Estimates from a network trained on simulations for known or invented materials (not calculations)

When an yttrium-on-calcium substitution in C₂CaO₆Sr (space group Pmc2₁) (optimal growth conditions for forming the defect) is calculated with ML-r2SCAN with HSE06 band edges (remark: further charges may be stable), the defect formation energy at mid-gap is 0.42 eV.